Estimated by a model fitted to DFT

{"compound": "Ca(111) in contact with BaO-terminated BaZrO3(001) (cubic perovskite structure)", "method": "ML-estimated r2SCAN+rVV10", "remark": "this method failed a lab check: a work of adhesion's change between two substrates", "work of separation (WoS) [J/m2]": 0.85}
{"compound": "VH2(110) covered by Cu2GeTe3(010)", "method": "ML-estimated r2SCAN+rVV10", "work of interfacial separation [J/m2]": 1.1}
{"compound": "Y(0001) on HfO2(100) (polar orthorhombic hafnia structure)", "method": "ML-estimated r2SCAN+rVV10", "remark": "this method failed a lab check: a work of adhesion's change between two substrates", "work of separation (WoS) [J/m2]": 2.3}
{"compound": "P4/nmm LaCuOSe(100) on P63/mmc LaSeF(10-10)", "method": "ML-estimated r2SCAN+rVV10", "work of interfacial separation [J/m2]": 0.64}
{"compound": "MgAl2Se4(0001) covered by TiIr3(100)", "method": "ML-estimated r2SCAN+rVV10", "remark": "this method failed a lab check: work of separation", "work of interfacial separation [J/m2]": 1.33}
{"compound": "Ga2Te5(100) covered by PtTe2(0001)", "method": "ML-estimated r2SCAN+rVV10", "remark": "this method failed a lab check: work of separation", "work of interfacial separation [J/m2]": 0.29}
{"compound": "P-3m1 Ta2C(0001) on P4/nmm CuMnAs(001)", "method": "ML-estimated r2SCAN+rVV10", "work of interfacial separation [J/m2]": 4.54}
{"compound": "Ca2Ge(001) covered by W2C(010)", "method": "ML-estimated r2SCAN+rVV10", "remark": "this method failed a lab check: work of separation", "work of interfacial separation [J/m2]": 2.43}